compound  space group  case  functional  remark  result
BaMoB2O6  P-1  -  ML-r2SCAN+U  -  distance to the next valence band of its spin 0.099 eV
In2NiY5  Pbam  -  ML-r2SCAN meta-GGA  -  spin polarisation of current -2 %
a-Ta43H57 (density 1.720 g/cm³)  -  -  ML-r2SCAN+rVV10  a learned potential made the glass; the potential biases the coordination  mean coordination 7.0
Sn3RhNi2Al3  P-62m  -  ML-r2SCAN meta-GGA  -  interband ε2 (2 eV) 25.2
Na5F  Cmmm  -  ML-r2SCAN meta-GGA  -  reflectance (450 nm) 63.4 %
GaMgRh4Sc2  P4/mmm  -  ML-r2SCAN meta-GGA  -  interband ε2 (3 eV) 10.1
barium molybdate(VI)  I4_1/a  neutral oxygen-site vacancy, oxygen-rich environment  ML-r2SCAN meta-GGA  -  change of net moment 0.00 μB
ScCo2Sn2  I4/mmm  -  ML-r2SCAN meta-GGA  -  resistivity times mean free path along worst axis 29.2 ×10⁻¹⁶ Ω m²